{"formula": "Hf3Ba/a-ZrO2 interface, interfacial oxygen 7 nm⁻²", "xc": "ML-DFT-r2SCAN", "remark": "a learned potential made the glass; this method failed a lab check", "effective work function [eV]": 3.45}